Estimated by a model fitted to DFT

When a MoC (10-11)/Zr3O (0001) stack is calculated with ML-predicted r2SCAN+rVV10, the work per unit area to separate the interface into two free surfaces is 4.58 J/m2.